Task: estimate the ML-r²SCAN result for Sc₂FeGaC (#123).
Answer: cohesive energy 5.17 eV/atom

Task: estimate the ML-r2SCAN+U result for KCuCrF₆ (#163).
Answer: distance to the next valence band of its spin 0.000 eV

Q: What does ML-r²SCAN give for CaMgIr (#62)?
A: The daylight through a 10 nm film is 24.7 %.

Task: estimate the ML-r2SCAN+U result for lithium hexafluoromanganate(IV) (#14).
Answer: mean phonon frequency 336 cm-1

Q: What does ML-r2SCAN+rVV10 give for a V(Be)⁰ center in beryllium sulfide (#225)?
A: The change of the net moment by a vacancy is 0.006 μB.

Task: estimate the ML-r²SCAN result for CaMg₃₀CuO₃₂ (#150).
Answer: r2SCAN gap without the coupling 1.33 eV

Q: What does ML-r²SCAN give for the (010) face of lutetium sulfide (#36)?
A: The predicted gap at face is 1.51 eV.

Q: What does ML-r²SCAN give for Ba3NiTiWO9 (P63mc)?
A: The hydrostatic bulk modulus is 126 GPa.

Q: What does ML-r²SCAN give for Na₂MgH₄ (#62)?
A: The distance to the next conduction band is 0.10 eV.

Task: estimate the ML-r2SCAN+rVV10 result for Mn₂ScBi₃S₈ (#1).
Answer: distance to the next valence band of its spin 0.149 eV

Q: What does ML-r²SCAN give for the (101) face of Ru₂B (#140)?
A: The tensile surface stress averaged over directions is 3.03 N/m.

Q: What does ML-r2SCAN shifted to the HSE06 gap with spin–orbit coupling give for KPbF₃ (#221)?
A: The onset of direct absorption at 10 per μm is 4.32 eV.

Task: estimate the ML-r²SCAN result for ZrNiPtIn (I-4m2).
Answer: interband ε2 (1.5 eV) 25.0

Task: estimate the ML-r²SCAN result for Ca₂ThGe₈O₂₀ (#97).
Answer: largest longitudinal e 0.00 C/m²

Task: estimate the ML-r²SCAN result for LiCuSb2Te4 (R3m).
Answer: highest phonon frequency 288 cm-1

Q: What does ML-r²SCAN give for CaAg2PdF6 (C2/m)?
A: The electron density of states mass is 13.3 m_e.